Estimates, from a fitted model

# ML-estimated α_L [10⁻⁶ K⁻¹]; ML-estimated bulk modulus B [gigapascals]; ML-estimated thermal conductivity κ [W/(m K)]; ML-estimated shear modulus G [GPa]
FePSe = 9.5 130 12.6 120
GaNi3S4 = 11.2 93 6.8 33
GdCuGe = 13.3 84 9.9 50
LiSrGaF6 = 16.9 56 2.59 27
Rh4SiC4 = 8.0 216 16.0 80
Sr3SiMnO6 = 11.8 102 1.74 51
As2CSe = 19.4 15.3 4.52 9
Cs3Li(MoO4)2 (P-3m1) = 30.2 24.1 1.28 12
Zn2Ge = 17.3 71 21.4 36
CdGe3In6S20Zn4 = 8.9 41.3 1.67 20
Ti3Si0.24Ge0.76C2 = 8.9 181 33.9 130
KSr2O = 33.9 13.6 37.1 5.2
Ti8Co (I4/mmm) = 10.3 109 9.5 38
Cu3As4 = 14.2 79 13.3 36
Ba2NdO6Ta = 7.2 139 1.98 59
Tc0.25Re0.75 = 6.6 346 42.5 170
CdGeS = 9.1 55 2.63 23
Sr3Mn3Al2O12 = 8.1 127 2.95 67
Cs9Sb2P = 38.8 12.8 0.399 5.5
Al4GeC4 = 7.4 167 11.4 110
CeInN2 = 8.9 141 6.6 69
Mo0.58V0.42 (Im-3m) = 7.2 225 96 90
Ti6SiSnC4 = 9.2 169 30.2 130
Li0.06Mg0.94 = 26.1 34.3 101 19
TaC0.686Si0.294 = 7.7 273 19.2 140
Mg2.98O0.02Sb2 = 22.1 38.8 1.63 16
WB1.8Si0.2 = 5.8 323 27.7 200
Ir0.86Re0.14 = 6.0 357 97 240
Mg2(SeO3)Br2 = 22.5 32.4 1.95 20
RbY(WO4)2 = 10.2 107 2.81 39
Ti3Si0.1Ge0.9C2 = 8.6 185 35.1 130
BaK2Ge4 (Ima2) = 23.5 23.2 0.91 14